Surrogate-model predictions

[estimated DFT-r2SCAN] β-gallium oxide [C2/m, No. 12], interstitial chromium (Cr_i) diffusion, q=+1: migration barrier = 0.34 eV
[estimated DFT-r2SCAN] rutile tin dioxide [P4_2/mnm, No. 136], v_Sn-mediated Y_Sn diffusion, q=-5: migration barrier = 2.81 eV